CaFeF4 in I4/mcm was studied in ML-r2SCAN+U and HSE06, where its static permittivity equals 8.7.
Within ML-r2SCAN meta-GGA, Ga2MoO6 in P42/mnm is found to have a static permittivity of 49.7.
Within ML-r2SCANh, HoIO2 in R-3m is found to have a static permittivity of 12.9.
Within ML-r2SCAN and r2SCAN+rVV10, LiBaInS3 in Cmcm is found to have a static permittivity of 17.8.